Surrogate-model predictions

Within surrogate HSE06, a B-on-Zr substitution paired with a Lu-on-Zr substitution in ZrHfO₄ [Pc, monoclinic] (atomically ordered alloy) (remark: shallow levels aren't counted) is found to have a transition level below conduction band (+1/0) of 4.86 eV. Within estimated HSE06, a Li-on-Hf substitution paired with a W-on-Hf substitution in HfO₂ [Pca2₁, orthorhombic] (remark: shallow levels aren't counted) is found to have a transition level above valence band (+3/+2) of 0.28 eV. V_Au-mediated Cu_Au diffusion in Au [Fm3̄m, cubic] (fcc) was studied in ML-r²SCAN, where its migration barrier equals 0.58 eV. Within estimated HSE06, O on the In site paired with a Te-on-O substitution in cubic In₂O₃ is found to have a binding energy (positive if they attract) (O_In(-1) + Te_O(0) → O_In–Te_O(-1)) of 2.36 eV. Interstitial Y diffusion in La₂O₃ [P3̄m1, trigonal] (hexagonal, charge state +3) was studied in estimated HSE06, where its migration barrier equals 1.59 eV. A Na-on-Si substitution paired with a Zr-on-Si substitution in alpha-quartz SiO₂ was studied in ML-predicted HSE06, where its binding energy (positive if they attract) (Na_Si(-3) + Zr_Si(0) → Na_Si–Zr_Si(-3)) equals 0.25 eV. Within estimated HSE06, an Ag-on-Al substitution paired with a C-on-O substitution in alpha-Al₂O₃ [R3̄c, rhombohedral] is found to have a binding energy (positive if they attract) (between neutral defects) of 5.54 eV. Within ML-HSE06, a Sn-on-C substitution paired with an interstitial vanadium atom in 4H-SiC is found to have a binding energy (positive if they attract) (Sn_C(0) + vanadium_i(-1) → Sn_C–vanadium_i(-1)) of 0.57 eV. Within estimated HSE06, a C-on-Ga substitution paired with Ga on the O site in β-Ga₂O₃ [C2/m, monoclinic] is found to have a binding energy (positive if they attract) (C_Ga(+1) + Ga_O(-1) → C_Ga–Ga_O(0)) of 2.9 eV. Within ML-HSE06, a Ge-on-Ga substitution paired with an Y-on-Ga substitution in wurtzite GaN is found to have a binding energy (positive if they attract) (Ge_Ga(+1) + Y_Ga(0) → Ge_Ga–Y_Ga(+1)) of 0.06 eV. Pt migration by the interstitial mechanism in BN [P63/mmc] (hexagonal, charge +2) was studied in surrogate HSE06, where its migration barrier equals 0.6 eV. Sb migration by the interstitial mechanism in Si [Fd-3m] (diamond-cubic, charge +3) was studied in ML-estimated HSE06, where its migration barrier equals 1.52 eV. Interstitial Ge diffusion in CaF₂ [Fm3̄m, cubic] (fluorite-type, charge state 0) was studied in ML-predicted HSE06, where its migration barrier equals 0.75 eV. Ta on W's site next to interstitial F in 2H-WSe2 [P63/mmc] was studied in surrogate HSE06 (remark: shallow levels aren't counted), where its transition level above valence band (-1/-2) equals 0.37 eV. Within estimated HSE06, a P-on-Ga substitution paired with an interstitial Li atom in ZnGaInO₄ [P2/m, monoclinic] (atomically ordered alloy) is found to have a binding energy (positive if they attract) (P_Ga(+2) + Li_i(+1) → P_Ga–Li_i(+3)) of -0.54 eV. Within ML-predicted HSE06, a C-on-Sc substitution paired with an O monovacancy in cubic Sc₂O₃ [Ia3̄, cubic] is found to have a binding energy (positive if they attract) (C_Sc(+1) + v_O(+2) → C_Sc–v_O(+3)) of 0.97 eV.